Approximate values: calculated results with some random noise added.

If you need the transition level ε(4-/2-) measured from the VBM for a hafnium-site vacancy (V_Hf) in hafnon (HfSiO4) (remark: v_Hf(-4) may not be converged), approximate r2SCAN gives 1.26 eV.
Method: approximate r2SCAN; property: transition level ε(3-/2-) measured from the VBM; structure: the complex formed by a scandium-on-hafnium substitution and an oxygen-site vacancy (Sc_Hf–V_O) in monoclinic HfO2 (remark: at or just beyond a band edge in HSE06); value: about 5.02 eV.
The table lists the approximate r2SCAN transition level ε(3-/2-) measured from the VBM for the complex formed by an antimony-on-germanium substitution and a germanium-site vacancy (Sb_Ge–V_Ge) in tetragonal GeO2 as 0.91 eV.
Density functional theory with approximate PBE0 puts the transition level ε(0/+) measured from the VBM for Zr on In's site next to interstitial F in bixbyite In2O3 (Ia-3) at about 0.8 eV.
Our approximate HSE06 estimate of the transition level ε(3-/+) measured from the VBM for F on O's site next to a vacancy of Ti in tetragonal SrTiO3 (I4/mcm) (remark: sensitive to the host's soft mode; the perfect host can distort, which the reference lacks; the host may rearrange around F_O–v_Ti(+1); F_O–v_Ti can rearrange into a lower defect) is 1.1 eV.
Entry for the complex formed by a germanium-on-silicon substitution and an oxygen-on-carbon substitution (Ge_Si–O_C) in 4H-SiC (No. 186): approximate r2SCAN transition level ε(+/2+) measured from the VBM = 1.40 eV.
The transition level ε(4-/3-) measured from the VBM that approximate r2SCAN assigns to Ta on Hf's site next to a vacancy of Hf in HfZrO4 (Pc, an ordered alloy) (remark: Ta_Hf–v_Hf(-4) may not be converged) is 4.52 eV.
Result for the complex formed by a tin-on-indium substitution and the oxygen self-interstitial (Sn_In–O_i) in bixbyite In2O3, approximate HSE06 level, transition level ε(-/+) measured from the VBM: about 1.71 eV.
Property: transition level ε(2+/5+) measured from the VBM; system: N on O's site next to interstitial H in hexagonal La2O3 (P-3m1) (remark: N_O–H_i(+5) may not be converged; the host may rearrange around N_O–H_i(+2)); approximate r2SCAN value: about 0.46 eV.
With approximate HSE06, the transition level ε(-/0) measured from the VBM for the complex formed by a sulfur-on-oxygen substitution and an oxygen-site vacancy (S_O–V_O) in α-quartz SiO2 (No. 154) is about 7.76 eV.
For the transition level ε(2-/-) measured from the VBM for the complex formed by a niobium-on-molybdenum substitution and a molybdenum-site vacancy (Nb_Mo–V_Mo) in molybdenite (MoS2) (No. 194), the approximate HSE06 value is 0.6 eV.
Turning to the complex formed by a fluorine-on-oxygen substitution and a lanthanum-on-hafnium substitution (F_O–La_Hf) in monoclinic ordered Hf0.5Zr0.5O2 (No. 7, compositionally ordered alloy), the approximate PBE0 transition level ε(-/0) measured from the VBM amounts to 6.0 eV.
The approximate PBE0 transition level ε(-/0) measured from the VBM for the complex formed by a copper-on-zinc substitution and a sulfur-on-oxygen substitution (Cu_Zn–S_O) in ZnO (remark: Cu_Zn–S_O can rearrange into a lower defect; at or just beyond a band edge in HSE06) is about 2.5 eV.
The transition level ε(0/+) measured from the VBM that approximate PBE0 assigns to the complex formed by a boron-on-silicon substitution and a tin-on-silicon substitution (B_Si–Sn_Si) in quartz (SiO2) (No. 154) (remark: the host may rearrange around B_Si–Sn_Si(+1)) is about 1.2 eV.
For a system consisting of the complex formed by an aluminum-on-germanium substitution and a phosphorus-on-germanium substitution (Al_Ge–P_Ge) in hexagonal GeO2 (remark: the host may rearrange around Al_Ge–P_Ge(-2); Al_Ge–P_Ge(-2) may not be converged; at or just beyond a band edge in HSE06), the approximate r2SCAN transition level ε(2-/0) measured from the VBM is about 4.89 eV.
For a system consisting of the complex formed by a nitrogen-on-oxygen substitution and hydrogen in an interstitial position (N_O–H_i) in cubic Y2O3 (No. 206), the approximate r2SCAN transition level ε(3+/4+) measured from the VBM is 0.33 eV.
For the transition level ε(-/+) measured from the VBM of the complex formed by a carbon-on-oxygen substitution and hydrogen in an interstitial position (C_O–H_i) in monoclinic ordered Hf0.5Zr0.5O2 (No. 7, compositionally ordered alloy), approximate r2SCAN yields about 1.96 eV.
